{"compound": "orthorhombic NbPdSi", "space_group": "Pnma, No. 62", "system": "(210) slab", "method": "ML-BEEF-vdW, on RPBE's structures", "ΔE_ads of S* (DFT, BEEF-vdW) [eV]": -2.00}
{"compound": "tetragonal Yb₄Ce₄Si₂P₆O₃₁", "space_group": "P4mm, No. 99", "method": "ML-r2SCAN", "E_form [eV/atom]": -3.17}
{"compound": "monoclinic SrCuSbOSe₂", "space_group": "P2₁/m, No. 11", "system": "Te atom occupying a Sb lattice site", "method": "ML-r2SCAN with HSE06 band edges", "remark": "further charges may be stable", "ε(0/-) − Ev [eV]": 1.09}
{"compound": "β-Al0.75In0.25GaO3/β-Al0.25In1.75O3 on β-Al1.25In0.25Ga0.5O3(010)", "method": "an ML model of a dielectric-dependent hybrid+SOC", "remark": "this method failed a lab check", "VBO (β-Al₀.₇₅In₀.₂₅GaO₃ − β-Al₀.₂₅In₁.₇₅O₃) [eV]": -0.29}
{"compound": "ScAl₃ in contact with ZnTe(110)", "method": "ML-r2SCAN", "interfacial energy per unit area (γ_int) [J/m²]": 0.62}
{"compound": "V₂C in contact with GaN(0001)", "method": "ML-r2SCAN", "interfacial energy per unit area (γ_int) [J/m²]": 1.11}
{"compound": "Ag with Mg in solid solution (500 K)", "method": "ML-r2SCAN", "free energy of solute segregation to grain boundaries [eV]": -0.14}
{"compound": "orthorhombic MnMo₂O₅", "space_group": "Cmcm, No. 63", "system": "evaluated at temperature T = 300 K", "method": "ML-r2SCAN+U", "isotope-pure lattice thermal conductivity (LTC) [W/m·K]": 7.7}
{"compound": "cubic Cr₂₃N₆", "space_group": "Fm3̄m, No. 225", "system": "(100) slab", "method": "ML-RPBE", "RPBE ΔE_ads(*C) [eV]": 0.78}
{"compound": "MgSn3Br8", "space_group": "R-3m", "method": "ML-r2SCAN+rVV10", "compression modulus [GPa]": 16.5}
{"compound": "amorphous La₀.₆₅Al₀.₂₂Te₀.₁₃O₁.₅₆₅", "method": "ML-r2SCAN", "remark": "a learned potential made the glass", "low-frequency dielectric constant": 20.6}
{"compound": "monoclinic Mg₃AlCu₂Ni₆Ag₃", "space_group": "Cm, No. 8", "method": "ML-r2SCAN+rVV10", "estimated E_gap [eV]": 0.00}
{"compound": "hexagonal Ti", "space_group": "P6₃/mmc, No. 194", "system": "Mn as a dilute alloying solute", "method": "ML-r2SCAN", "solution energy relative to the elemental solute [eV]": 0.12}
{"compound": "cubic Mg₃MnS₄", "space_group": "P4̄3m, No. 215", "system": "Mn self-interstitial", "method": "ML-HSE06", "remark": "further charges may be stable", "ε(0/-) − Ev [eV]": 4.08}
{"compound": "Ge/SiGe (12.5% Ge) heterojunction, coherently strained to (110)-oriented Si", "method": "ML-HSE06+SOC", "remark": "this method failed a lab check", "CBO (Si₀.₈₇₅Ge₀.₁₂₅ − Ge) [eV]": -0.11}
{"compound": "trigonal Al₃V₉B₈C₁₆", "space_group": "P3̄m1, No. 164", "method": "ML-r2SCAN", "remark": "without LO-TO splitting", "ω_max(Γ) [cm^-1]": 1129}
{"compound": "tetragonal Hf₂FePt₉", "space_group": "P4/mmm, No. 123", "system": "one iron and one platinum atom with their lattice sites swapped, charge: 0", "method": "ML-r2SCAN", "formation energy of a close antisite pair [eV]": 0.55}
{"compound": "amorphous silicon magnesium hafnium oxynitride (Mg/(Si+Mg+Hf) = 0.35, Hf/(Si+Mg+Hf) = 0.08, N/(N+O) = 0.32)", "method": "ML-HSE06", "remark": "a learned potential made the glass", "estimated Eg including tail states [eV]": 4.25}
{"compound": "orthorhombic LiTaO₃", "space_group": "Pnna, No. 52", "system": "(101) slab, from the bulk band edges", "method": "ML-r2SCAN", "IP [eV]": 7.78}
{"compound": "Fe₀.₄Co₀.₃₈B₀.₂₂ glass", "method": "ML-r2SCAN", "remark": "a learned potential made the glass", "gravimetric density [g/cm3]": 7.78}
{"compound": "tetragonal MgHgGe₂P₄", "space_group": "I4̄, No. 82", "method": "ML-r2SCAN+rVV10", "estimated E_gap [eV]": 1.39}
{"compound": "cubic HfRuBi", "space_group": "F4̄3m, No. 216", "method": "ML-r2SCAN", "resistivity ρ at 300 K [μΩ·cm]": 51}
{"compound": "tetragonal Hf₂InFe", "space_group": "I4/mmm, No. 139", "method": "ML-r2SCAN", "estimated E_gap [eV]": 0.00}
{"compound": "ML GeS on a Re(101̄0) electrode", "method": "ML-r2SCAN+rVV10", "energy per unit area to separate the interface into unrelaxed slabs [J/m²]": 3.63}